{"formula": "Ta(110) [Im-3m]/RuAs2(010) [Pnnm] junction", "xc": "ML-r²SCAN+rVV10", "remark": "this method failed a lab check", "work of interfacial separation [J/m²]": 3.48}